Output of a DFT surrogate.

| Formula | Functional | Remark | Result |
|---|---|---|---|
| β-In0.5Ga1.5O3–β-Al1.5Ga0.5O3 heterointerface grown on β-AlGaO3(010) | an ML model of a dielectric-dependent hybrid with spin–orbit coupling | this method failed a lab check | band offset CBM(β-Al1.5Ga0.5O3) − CBM(β-In0.5Ga1.5O3) 2.14 eV |
| Ba0.5Ca0.5Hf0.25Sn0.75O3–KTaO3 heterointerface grown on Ba0.5Sr0.5Sn0.25Ge0.75O3(001) | an ML model of a dielectric-dependent hybrid with spin–orbit coupling | this method failed a lab check | band offset CBM(KTaO3) − CBM(Ba0.5Ca0.5Hf0.25Sn0.75O3) -1.21 eV |
| LaScO3–Ca0.5Pb0.5SnO3 heterointerface grown on AgNbO3(001) | an ML model of a dielectric-dependent hybrid with spin–orbit coupling | this method failed a lab check | band offset CBM(Ca0.5Pb0.5SnO3) − CBM(LaScO3) -2.05 eV |
| β-Al0.25In0.25Ga1.5O3–β-Al0.75Ga1.25O3 heterointerface grown on β-AlIn0.25Ga0.75O3(−201) | an ML model of a dielectric-dependent hybrid with spin–orbit coupling | this method failed a lab check | band offset CBM(β-Al0.75Ga1.25O3) − CBM(β-Al0.25In0.25Ga1.5O3) 0.47 eV |
| β-Al0.75Ga1.25O3–β-Al0.5In0.5GaO3 heterointerface grown on β-Al0.75Ga1.25O3(−201) | an ML model of a dielectric-dependent hybrid with spin–orbit coupling | this method failed a lab check | band offset CBM(β-Al0.5In0.5GaO3) − CBM(β-Al0.75Ga1.25O3) -0.59 eV |
| KTaO3–SrTi0.75Ge0.25O3 heterointerface grown on KTaO3(001) | an ML model of a dielectric-dependent hybrid with spin–orbit coupling | this method failed a lab check | band offset CBM(SrTi0.75Ge0.25O3) − CBM(KTaO3) 0.12 eV |
| NaNbO3–Y0.5Bi0.5ScO3 heterointerface grown on BaSnO3(001) | an ML model of a dielectric-dependent hybrid with spin–orbit coupling | this method failed a lab check | band offset CBM(Y0.5Bi0.5ScO3) − CBM(NaNbO3) 1.62 eV |
| β-Al0.75Ga1.25O3–β-Al0.75In0.5Ga0.75O3 heterointerface grown on β-Al0.75Ga1.25O3(001) | an ML model of a dielectric-dependent hybrid with spin–orbit coupling | this method failed a lab check | band offset CBM(β-Al0.75In0.5Ga0.75O3) − CBM(β-Al0.75Ga1.25O3) -0.69 eV |
| SrZr0.25Ti0.75O3/NaSbO3 on SrTiO3(001) | an ML model of a dielectric-dependent hybrid with spin–orbit coupling | this method failed a lab check | band offset CBM(NaSbO3) − CBM(SrZr0.25Ti0.75O3) -1.31 eV |
| PbHfO3–SrZr0.5Sn0.5O3 heterointerface grown on NaNbO3(001) | an ML model of a dielectric-dependent hybrid with spin–orbit coupling | this method failed a lab check | band offset CBM(SrZr0.5Sn0.5O3) − CBM(PbHfO3) 2.39 eV |
| Sr0.5Pb0.5Hf0.25Sn0.75O3–CaSnO3 heterointerface grown on CaTiO3(001) | an ML model of a dielectric-dependent hybrid with spin–orbit coupling | this method failed a lab check | band offset CBM(CaSnO3) − CBM(Sr0.5Pb0.5Hf0.25Sn0.75O3) -0.19 eV |
| Sr0.5Pb0.5SnO3–Sr0.5Ca0.5ZrO3 heterointerface grown on SrZrO3(001) | an ML model of a dielectric-dependent hybrid with spin–orbit coupling | this method failed a lab check | band offset CBM(Sr0.5Ca0.5ZrO3) − CBM(Sr0.5Pb0.5SnO3) 1.88 eV |
| BaTiO3–Sr0.5Pb0.5HfO3 heterointerface grown on SrTiO3(001) | an ML model of a dielectric-dependent hybrid with spin–orbit coupling | this method failed a lab check | band offset CBM(Sr0.5Pb0.5HfO3) − CBM(BaTiO3) 1.22 eV |
| LaAl0.25Sc0.75O3–La0.5Y0.5Sc0.75In0.25O3 heterointerface grown on SrTiO3(001) | an ML model of a dielectric-dependent hybrid with spin–orbit coupling | this method failed a lab check | band offset CBM(La0.5Y0.5Sc0.75In0.25O3) − CBM(LaAl0.25Sc0.75O3) 0.22 eV |
| Ca0.5Pb0.5HfO3–K0.5Ag0.5Ta0.25Nb0.75O3 heterointerface grown on SmScO3(001) | an ML model of a dielectric-dependent hybrid with spin–orbit coupling | this method failed a lab check | band offset CBM(K0.5Ag0.5Ta0.25Nb0.75O3) − CBM(Ca0.5Pb0.5HfO3) -2.31 eV |
| SrZrO3–PbSnO3 heterointerface grown on LaIn0.5Lu0.5O3(001) | an ML model of a dielectric-dependent hybrid with spin–orbit coupling | this method failed a lab check | band offset CBM(PbSnO3) − CBM(SrZrO3) -2.00 eV |